Estimates for ideal, clean interfaces

Q: What does surrogate r2SCAN+rVV10 give for ZrMo2(110) [Fd-3m]/LuIr2(110) [Fd-3m]?
A: The work of separation is 6.2 J/m2.

Q: What does surrogate r2SCAN+rVV10 give for TeO2(110) [P4_12_12]/SrZnF4(112) [I4_1/a]?
A: The work of separation is 0.6 J/m2.

Task: estimate the surrogate r2SCAN+rVV10 result for P63/mmc Ti3SiC2(0001) on R-3m Ti8C5(0001).
Answer: work of separation 5.55 J/m2

Task: estimate the surrogate r2SCAN+rVV10 result for WTe2(001) [Pmn2_1]/Ni2B(101) [I4/mcm].
Answer: work of separation 1.1 J/m2

Task: estimate the surrogate r2SCAN+rVV10 result for MgAg(111) [Pm-3m]/Co2MnGe(110) [Fm-3m].
Answer: work of separation 2.41 J/m2

Q: What does surrogate r2SCAN+rVV10 give for Pmmn Ag3Sn(021) on Im-3m Nb(110)?
A: The work of separation is 2.82 J/m2.

Q: What does surrogate r2SCAN+rVV10 give for PrMg(111) [Pm-3m]/AlF3(0001) [R-3c] (remark: this method failed a lab check: work of separation)?
A: The work of separation is 1.65 J/m2.

Task: estimate the surrogate r2SCAN+rVV10 result for YH2(110) [Fm-3m]/ZrO2(210) [Pca2_1] (remark: this method failed a lab check: work of separation).
Answer: work of separation 1.77 J/m2

Q: What does surrogate r2SCAN+rVV10 give for Pt2Si(100) [I4/mmm]/Fe3O4(100) [Fd-3m]?
A: The work of separation is 1.91 J/m2.

Task: estimate the surrogate r2SCAN+rVV10 result for ZnSe(110) [F-43m]/Na2S(110) [Fm-3m].
Answer: work of separation 0.47 J/m2

Task: estimate the surrogate r2SCAN+rVV10 result for TiW(110) [Fd-3m] [bcc (110)]/ZnGeP2(110) [I-42d] (remark: this method failed a lab check: work of separation).
Answer: work of separation 3.19 J/m2

Q: What does surrogate r2SCAN+rVV10 give for PtCoO2(01-12) [R-3m]/NiB(010) [Cmcm]?
A: The work of separation is 2.04 J/m2.

Q: What does surrogate r2SCAN+rVV10 give for Zr5Si3(0001) [P6_3/mcm]/SrMg2Sb2(0001) [P-3m1] (remark: this method failed a lab check: work of separation)?
A: The work of separation is 2.39 J/m2.

Q: What does surrogate r2SCAN+rVV10 give for BiO2(111) [C2/c]/YOF(0001) [R-3m]?
A: The work of separation is 1.14 J/m2.

Task: estimate the surrogate r2SCAN+rVV10 result for TiSi2(001) [Fddd]/IrGe4(0001) [P3_121].
Answer: work of separation 2.77 J/m2

Q: What does surrogate r2SCAN+rVV10 give for I41/a BaMoO4(112) on Cmc21 K2Se3(010)?
A: The work of separation is 0.45 J/m2.